Surrogate-model predictions

ML-estimated r2SCAN+rVV10 run on cubic Nb3Al2C (100) on monoclinic SrGeO3 (10-1) (remark: this method failed a lab check: work of separation) finished: separation work = 1.78 J/m²
ML-estimated r2SCAN+rVV10 run on I4/mmm In(110) on Fm-3m CaF2(111) (remark: this method failed a lab check: work of separation) finished: separation work = 0.27 J/m²
ML-estimated r2SCAN+rVV10 run on R3m NiS(10-11) on Pm-3n Mo3Si(100) finished: separation work = 3.42 J/m²
ML-estimated r2SCAN+rVV10 run on Pd (111) on a Ta-ended tungsten carbide-structured TaN (10−12) substrate (remark: this method has passed no lab check, and failed one on pairs that react) finished: ideal work of separation (W_sep) = 4.86 J/m²
ML-estimated r2SCAN+rVV10 run on cubic LaPt2 (111) on cubic YIr2 (111) finished: separation work = 4.19 J/m²
ML-estimated r2SCAN+rVV10 run on fcc Pt (100) on cubic Cu3NbSe4 (100) (remark: this method failed a lab check: work of separation) finished: separation work = 1.79 J/m²
ML-estimated r2SCAN+rVV10 run on hexagonal Nb2AlC (0001) on cubic ZrIr3 (111) finished: separation work = 5.45 J/m²
ML-estimated r2SCAN+rVV10 run on I4/mmm Ba3In2O6(001) on P212121 As2O5(100) finished: separation work = 1.42 J/m²
ML-estimated r2SCAN+rVV10 run on cubic LaRu2 (111) on cubic PbTe (100) (remark: this method failed a lab check: work of separation) finished: separation work = 1.77 J/m²
ML-estimated r2SCAN+rVV10 run on P4/mbm Nb3B2(100) on Pnnm NiSb2(010) finished: separation work = 2.86 J/m²
ML-estimated r2SCAN+rVV10 run on cubic ScPt3 (110) on β-PbF2 (110) (remark: this method failed a lab check: work of separation) finished: separation work = 1.74 J/m²
ML-estimated r2SCAN+rVV10 run on AuCu3-type TmIn3 (100) on fcc Ni (111) finished: separation work = 3.06 J/m²